crystal  symmetry  case  functional  remark  result
TiNbO3  Pnma  -  ML-r2SCAN+U and HSE06  -  electronic permittivity 9
K3Zn(CO3)(VO4)  P2_1/m, No. 11  -  ML-r2SCAN+U  -  estimated band gap 3.7 eV
amorphous Si0.74Zn0.17Zr0.09O1.83  -  -  ML-r2SCAN+rVV10  a learned potential made the glass  formation energy -2.8 eV/atom
film of orthorhombic ZrSi(010) on cubic KBr(100)  -  -  ML-r2SCAN+rVV10 with HSE06 band edges  this method failed a lab check  electron barrier 2.2 eV
Pb3HfO8  P-421m  at 300 K  ML-r2SCAN  -  isotopically pure lattice thermal conductivity 6 W/(m K)
Er2In2Se3S  C2, No. 5  -  ML-HSE06+D3  4f levels left out  estimated band gap 1.1 eV
NaSc2CuAs6O13  Cmc2_1, No. 36  -  ML-HSE06  -  electronic permittivity 3.6
magnesium rhodium arsenide Mg3Rh2As2  C2/m, No. 12  (20-1) face  ML-r2SCAN  -  work function 3.4 eV
NiZn on a 3C-SiC(110) substrate  -  -  ML-r2SCAN with HSE06 band edges  this method failed a lab check  electron barrier 0.7 eV
BaP3VO11  P21/c  -  ML-r2SCAN  -  estimated band gap 1.7 eV
amorphous Ga14S61Sb25  -  -  ML-r2SCAN+D3  a learned potential made the glass  estimated gap without tail states 1.8 eV
amorphous Ga27Si34Te39  -  -  ML-r2SCAN with HSE06's shift  a learned potential made the glass; this method failed a lab check  estimated Tauc gap 0.9 eV
junction between Si0.8125Ge0.15625Sn0.03125 and Ge0.125Si0.875 (substrate: Si0.75Ge0.25(001))  -  -  ML-HSE06+SOC  this method failed a lab check  hole barrier from the first layer into the second 0.1 eV
amorphous Al0.55Ga0.45O1.5  -  -  ML-r2SCAN  a learned potential made the glass  static dielectric constant 10
2L-Nb3RuS8  -  -  ML-r2SCAN+rVV10  this method failed a lab check  work of separation 0.36 J/m²
Y4PtO4(PO4)3  R-3m  -  ML-r2SCAN  -  electronic permittivity by r2SCAN 4.1
HgCd2Te2Se  Cmc2_1, No. 36  N_Se  ML-HSE06  further charges may be stable  transition level above valence band (0/-1) 0.0 eV
zirconium iron telluride ZrFe3Te6  P6_3/mcm, No. 193  -  ML-r2SCAN  -  estimated band gap 0.0 eV
tantalum thallium vanadium telluride TaTl9V2Te12  I-43m, No. 217  -  ML-DD-r2SCANH with spin-orbit coupling  -  estimated band gap 1.4 eV
La6AuTe5  P-3m1  -  ML-r2SCAN  -  shear modulus 24 GPa
Ba6Sb2Te3  P42_12, No. 90  -  ML-r2SCAN+rVV10  without LO-TO splitting  highest zone-center phonon frequency 134 cm-1
amorphous Si48La37Sc15 oxynitride with 30% N  -  -  ML-r2SCAN  a learned potential made the glass  estimated gap with tail states 3.2 eV
YAu on a ZnSe(110) substrate  -  -  ML-r2SCAN  -  interface energy -1.1 J/m²
CoMnSiO4(110) surface  Pnma, No. 62  -  ML-r2SCAN+U  -  ionization energy 5.6 eV